Surrogate-model predictions

{"formula": "SiC", "sg": "F-43m", "case": "Ni migration by the vacancy mechanism, 3C, on Si's site, paired with a vacancy of Si, charge +2", "xc": "surrogate DFT (r2SCAN)", "migration barrier [eV]": 5.61}
{"formula": "monoclinic HfO2", "sg": "P21/c", "case": "Be on Hf's site next to Mn on Hf's site", "xc": "ML-estimated hybrid DFT (HSE06)", "remark": "shallow levels aren't counted", "(0/-) CTL above the VBM [eV]": 1.41}
{"formula": "β-Ga2O3", "sg": "C2/m", "case": "As_O-Fe_Ga complex", "xc": "ML-predicted hybrid DFT (HSE06)", "remark": "shallow levels aren't counted", "(+/0) CTL above the VBM [eV]": 2.3}